Estimates, from a fitted model

AlTl3Se4Cl4 is characterized by an ML-estimated thermal conductivity λ of 0.301 W/(m K).
Using Pd0.97Cu0.03F2 (space group #136)? Its ML-estimated Debye temperature θ_D is 311 K.
CuBi(AsS3)2 is described by an ML-estimated band gap of 1.27 eV.
ML-estimated band gap [SnCuOCl] = 0.86 eV
Br6Cs4Sn (room temperature) — ML-estimated thermal conductivity: 0.55 W/(m K)
Assume the ML-estimated melting point of Br4Na2Pd is 611 K.
We study NaS4SiYb, whose ML-estimated band gap E_g is 2.6 eV.
We study GaH6Li3, whose ML-estimated compression modulus is 23.1 GPa.
The reference value for the ML-estimated bulk modulus K of CrSe3Sn is 28 GPa.
As for CaMg1.35Zn0.65N2, its ML-estimated band gap is 3.02 eV.
In I4/mmm SrPt2Si2 the ML-estimated lattice constant a is 4.98 Å at room temperature.
# ML-estimated bandgap of TiO1.84Se0.16 (space group #12): 1.58 eV